## Ta (110)–LaOCl (001) interface
ML-r2SCAN+rVV10 results
film–substrate separation: 2.15 Å

## Ce (001)–diamond-type C (110) interface
ML-r2SCAN+rVV10 results
film–substrate separation: 1.94 Å

## Nb (110)–ReB₂ (10−10) interface
ML-r2SCAN+rVV10 results
film–substrate separation: 1.92 Å

## Sc (0001)–Ta₂C (01−11) interface
ML-r2SCAN+rVV10 results
film–substrate separation: 2.31 Å

## Ba(110) on Zr-ended SrZrO3(101) (orthorhombic perovskite structure)
ML-r2SCAN+rVV10 results
film–substrate separation: 2.02 Å

## Pd (111)–PdCoO₂ (01−11) interface
ML-r2SCAN+rVV10 results
film–substrate separation: 1.83 Å

## Sb (0001)–MoB₂ (01−12) interface
ML-r2SCAN+rVV10 results
film–substrate separation: 1.90 Å

## AgMg (110)–ZrC (001) interface
ML-r2SCAN+rVV10 results
film–substrate separation: 2.43 Å

## Pb (111)–YAlO₃ (100) interface
ML-r2SCAN+rVV10 results
film–substrate separation: 2.60 Å

## Ag(111) on ReB2(10−10) (rhenium diboride structure)
ML-r2SCAN+rVV10 results
film–substrate separation: 2.19 Å

## K (110)–baddeleyite-type HfO₂ (001) interface
ML-r2SCAN+rVV10 results
film–substrate separation: 1.93 Å

## Ni (111)–TiC (001) interface
ML-r2SCAN+rVV10 results
film–substrate separation: 1.69 Å

## Ga (010)–PtSi (210) interface
ML-r2SCAN+rVV10 results
film–substrate separation: 1.57 Å

## Au(001) on ScB2(10−11) (aluminium diboride structure)
ML-r2SCAN+rVV10 results
film–substrate separation: 1.90 Å

## Ce(001) on LaAlO3(11−20) (rhombohedral perovskite structure)
ML-r2SCAN+rVV10 results
film–substrate separation: 1.76 Å

## Ba (110)–Mg-terminated KMgF₃ (001) interface
ML-r2SCAN+rVV10 results
film–substrate separation: 2.54 Å

## Be(0001) on B-ended TiB2(0001) (aluminium diboride structure)
ML-r2SCAN+rVV10 results
film–substrate separation: 1.65 Å

## Zn(0001) on HfO2(111) (baddeleyite structure)
ML-r2SCAN+rVV10 results
film–substrate separation: 2.28 Å

## Sb (0001)–Ta₂O₅ (111) interface
ML-r2SCAN+rVV10 results
film–substrate separation: 2.43 Å

## Ca (001)–TiO2-terminated SrTiO₃ (001) interface
ML-r2SCAN+rVV10 results
film–substrate separation: 1.35 Å

## Al (001)–Ni₂Si (210) interface
ML-r2SCAN+rVV10 results
film–substrate separation: 1.67 Å

## Au (001)–La-terminated La₂SiO₅ (010) interface
ML-r2SCAN+rVV10 results
film–substrate separation: 2.20 Å

## Sn (100)–LiCl (001) interface
ML-r2SCAN+rVV10 results
film–substrate separation: 3.61 Å

## Co (0001)–WSi₂ (110) interface
ML-r2SCAN+rVV10 results
film–substrate separation: 2.04 Å

## Ca(111) on CaSnO3(001) (orthorhombic perovskite structure)
ML-r2SCAN+rVV10 results
film–substrate separation: 1.06 Å

## CuZn (110)–SrHfO₃ (001) interface
ML-r2SCAN+rVV10 results
film–substrate separation: 2.07 Å

## Al₃Sc (111)–O-terminated PdCoO₂ (0001) interface
ML-r2SCAN+rVV10 results
film–substrate separation: 1.38 Å

## Ag (111)–Li₃PO₄ (010) interface
ML-r2SCAN+rVV10 results
film–substrate separation: 2.67 Å

## Cr(110) on B-ended ReB2(0001) (rhenium diboride structure)
ML-r2SCAN+rVV10 results
film–substrate separation: 1.64 Å

## Ag(111) on CoSi2(111) (fluorite structure)
ML-r2SCAN+rVV10 results
film–substrate separation: 2.12 Å

## CoAl (110)–Al₂SiO₅ (101) interface
ML-r2SCAN+rVV10 results
film–substrate separation: 1.64 Å

## AgMg (110)–VC (110) interface
ML-r2SCAN+rVV10 results
film–substrate separation: 2.00 Å